Estimated by a model fitted to DFT

At the ML-estimated HSE06 level, a Cl–Ti defect pair (Cl_{i}–Ti_{Mg}) in magnesium oxide (MgO) shows a pairing energy (Ti_{Mg}[+] + Cl_{i}[+] ⇌ (Ti_{Mg}-Cl_{i})[2+], isolated defects minus complex) of 0.36 eV. According to estimated HSE06, a Na–vacancy defect pair (Na_{i}–v_{Si}) in alpha-quartz SiO2 has a pairing energy (v_{Si}[4−] + Na_{i}[+] ⇌ (v_{Si}-Na_{i})[3−], isolated defects minus complex) of 5.39 eV. At the ML-predicted HSE06 level, a Si–Mo defect pair (Si_{In}–Mo_{In}) in CuAu-I ordered GaInAs2 in No. 115 (alloy in an ordered configuration) shows a pairing energy (Mo_{In}[+] + Si_{In}[+] ⇌ (Mo_{In}-Si_{In})[2+], isolated defects minus complex) of -0.29 eV. According to ML-estimated HSE06, a Si–Ge defect pair (Si_{Zr}–Ge_{Zr}) in monoclinic ZrO2 in No. 14 has a pairing energy (Ge_{Zr}[0] + Si_{Zr}[+] ⇌ (Ge_{Zr}-Si_{Zr})[+], isolated defects minus complex) of 0.66 eV. According to estimated HSE06, a K–Re defect pair (K_{i}–Re_{Mo}) in molybdenite (MoS2) in No. 194 has a pairing energy (p-type limit, E_F = E_v, isolated defects minus complex) of -0.43 eV. According to ML-estimated HSE06, a Re–La defect pair (Re_{Ga}–La_{Ga}) in gallium antimonide (GaSb) has a pairing energy (neutral pair from neutral constituents, isolated defects minus complex) of 0.18 eV. According to surrogate HSE06, a Fe–P defect pair (Fe_{i}–P_{N}) in aluminum nitride (AlN) has a pairing energy (neutral pair from neutral constituents, isolated defects minus complex) of 0.3 eV. According to ML-predicted HSE06, a vacancy–Fe defect pair (v_{C}–Fe_{C}) in 4H-SiC has a pairing energy (E_F = E_v + E_g/2, isolated defects minus complex) of 2.25 eV.